crystal, symmetry, functional, E_f [eV/atom]
Ti2Co2PtRh5, P2/m, ML-r2SCAN meta-GGA, -0.5
FeNi12Pt3, P4/mmm, ML-r2SCAN meta-GGA, -0.1
BiInGeO5, P4/nmm, ML-r2SCAN meta-GGA, -1.6
Sc2RhPt5, Pbam, ML-r2SCAN meta-GGA, -1.1
Lu2VB5Pb4O17, P4/mmm, ML-r2SCAN meta-GGA, -2.5
MoS3O12, P2/c, ML-r2SCAN+rVV10, -1.5
Pb4Sb2TaAsO13, Pc, ML-r2SCAN meta-GGA, -1.7
HgAl2SiSb4, I-4, ML-r2SCANh, -0.1